Surrogate-model predictions

* cubic LaSn₃(110)/cubic Ta₃Al₂C(100) junction: ML-estimated r2SCAN+rVV10 work of separation (WoS) 2.57 J/m²